Neural-network predictions for real and hypothetical materials (not simulated directly):

With ML-r²SCAN+rVV10, we obtain for Mo-terminated MoB2(0001) with a Cu(111) overlayer (remark: this method failed a lab check) a wetting angle θ of 0 degrees. With ML-r²SCAN+rVV10, we obtain for B-terminated MgB2(0001) with a CuPd(110) overlayer (remark: this method failed a lab check) a wetting angle θ of 2 degrees.